Estimated by a model fitted to DFT

{"formula": "wurtzite GaN", "sg": "P63mc", "case": "Hf–H complex (Hf_Ga–H_i)", "xc": "ML-predicted hybrid DFT (HSE06)", "binding energy (Fermi energy at the conduction band edge, isolated defects minus complex) [eV]": 1.19}